hexagonal C (P6_3/mmc), dilute Zn impurity by ML-r²SCAN+rVV10 → solution energy relative to the elemental solute 6.96 eV
orthorhombic MgSiN2 (100) grown on monoclinic Nb2Se3 (10-1) by ML-r²SCAN+rVV10 (remark: this method failed a lab check) → ideal work of separation 0.70 J m⁻²